Surrogate-model predictions

Crystal  Symmetry  Case  Functional  Remark  Result
bulk 2H-MoS2  -  Cu_Mo substitutional defect next to the Se_S substitutional defect  ML-estimated HSE06  -  binding energy of the -3 complex -0.03 eV
w-AlN  -  Hf-on-Al substitution directly beside a single Na atom replacing Al  ML-predicted HSE06  -  Fermi-level-dependent binding energy at the conduction band's bottom 0.42 eV
CuAu-I ordered InGaAs2  P-4m2  1NN complex of Ti substituting for Ga with Nb at a site normally held by In, an ordered alloy  ML-estimated HSE06  -  energy lowering upon pairing, Nb_In(+2) + Ti_Ga(+1) → Nb_In–Ti_Ga(+3) -0.5 eV
diamond  -  Be at a site normally held by C paired with Pt at a site normally held by C at nearest-neighbour distance  ML-estimated HSE06  shallow levels aren't counted  +1/0 level relative to the VBM 1.42 eV
4H-SiC  -  Ga occupying one Si site and the Sb-on-C substitution on neighbouring sites  surrogate HSE06  shallow levels aren't counted  ε(+2/+1) referenced to the valence band edge 0.13 eV
Nb  Im-3m  vacancy-assisted Y on Nb sites (with V_Nb), bcc  ML-r2SCAN  -  activation energy for migration 1.15 eV
hafnon, HfSiO4  -  interstitial Ag atoms with charge +2  ML-HSE06  -  migration barrier 0.32 eV
zinc-blende GaAs  F-43m  Ta_Ga-N_i pair  ML-predicted HSE06  -  complex binding energy with E_F at mid-gap 1.25 eV
monoclinic ZrO2  P21/c  substitutional Zn on the Zr sublattice beside W substituting for Zr  ML-HSE06  -  binding energy with pair and constituents neutral 5.21 eV
bixbyite In2O3  -  La on In's site next to Na on In's site  estimated HSE06  shallow levels aren't counted  +1/0 thermodynamic level (from VBM) 0.57 eV
anatase TiO2  -  Ga atom occupying a Ti site next to Sc in place of one Ti atom  surrogate HSE06  shallow levels aren't counted  ε(0/-2) referenced to the valence band edge 1.11 eV
orthorhombic Si2N2O  -  O_Si-Sc_Si pair  ML-predicted HSE06  -  binding energy at E_F = mid-gap 0.98 eV
wurtzite GaN  -  Hf_Ga substitutional defect adjacent to S substituting for N  ML-predicted HSE06  -  binding energy of the pair in charge state +2 -0.75 eV
SnO2  P42/mnm  vanadium migration by the interstitial mechanism, rutile, charge +2  ML-predicted r2SCAN meta-GGA  -  migration barrier 0.93 eV
BeO  -  +4 state of Ti interstitial, wurtzite  ML-predicted r2SCAN  -  migration barrier 2.58 eV
CoSi2  Fm-3m  Sr_Si with a neighbouring V_Si, fluorite-type  surrogate r2SCAN  -  migration enthalpy 2.39 eV
cuprite (Cu2O)  -  1NN complex of a single C atom replacing O with a single C interstitial  ML-predicted HSE06  shallow levels aren't counted  location of ε(+1/0) above the valence band edge 0.55 eV
germanium  -  Ga_Ge-C_i complex  estimated HSE06  -  association energy for Ga_Ge(-1) + C_i(+1) + h⁺ → Ga_Ge–C_i(+1) 0.81 eV
ZnTe  F-43m  interstitial Hf atoms, q = +2, zinc-blende  ML-estimated r2SCAN  -  migration enthalpy 1.52 eV
HfO2  P21/c  Lu interstitial, q = +3, monoclinic  ML-predicted r2SCAN  -  energy barrier for diffusion (excluding formation) 2.24 eV
2H-WSe2  -  Mg_W-O_i pair  estimated HSE06  -  stabilization energy of the pair in Mg_W(-3) + O_i(0) → Mg_W–O_i(-3) 0.33 eV
corundum (Al2O3)  -  F on O's site next to interstitial Na  surrogate HSE06  -  binding energy associated with F_O(-1) + Na_i(-1) → F_O–Na_i(-2) 1.4 eV
fluorite CaF2  -  complex formed by zirconium replacing calcium and vanadium at an interstitial site  estimated DFT-HSE06  -  binding energy (positive if they attract) (Zr_Ca(0) + vanadium_i(-1) → Zr_Ca–vanadium_i(-1)) 1.3 eV
Hf0.5Zr0.5O2 in hafnia's polar orthorhombic form, with Hf and Zr in alternate (001) planes  -  Mg on Zr's site next to interstitial Na  estimated HSE06  -  energy released by the reaction Mg_Zr(0) + Na_i(+1) → Mg_Zr–Na_i(+1) 0.65 eV
YF3  Pnma  Se_F with a neighbouring V_F carrying total charge -2, orthorhombic  ML-predicted HSE06  -  energy barrier for diffusion (excluding formation) 2.32 eV
zinc-blende ZnS  -  complex of Cl on the S sublattice and the Ta_Zn substitutional defect at nearest-neighbour separation  ML-HSE06  -  complex binding energy, Cl_S(+1) + Ta_Zn(+1) → Cl_S–Ta_Zn(+2) -0.42 eV
zinc-blende AlAs  -  complex of a Se atom occupying an As site and a H interstitial  estimated HSE06  -  energy gain upon Se_As(+1) + H_i(+1) → Se_As–H_i(+2) -0.41 eV
zinc-blende ZnSe  F-43m  Fe on Zn's site next to Ta on Zn's site  ML-HSE06  -  binding energy associated with Fe_Zn(0) + Ta_Zn(+1) → Fe_Zn–Ta_Zn(+1) 0.17 eV
wurtzite ZnO  -  nearest-neighbor pair of a phosphorus atom occupying an oxygen site and copper replacing a zinc atom  estimated HSE06  -  binding energy (positive if they attract) (Fermi level at mid-gap) 0.89 eV
InGaZnO4  P2/m, monoclinic  pair made of sodium replacing indium and a vanadium interstitial defect, ordered alloy phase  surrogate hybrid DFT (HSE06)  shallow levels aren't counted  (+/0) defect level below the bottom of the conduction band 0.31 eV
bulk hexagonal BN  -  arsenic on the nitrogen site paired with boron at a nitrogen site  ML-predicted HSE06  -  pair binding energy at total charge 0 1.18 eV
BAs  -  +2 state of Si(i), zinc-blende  surrogate r2SCAN  -  diffusion barrier 1.59 eV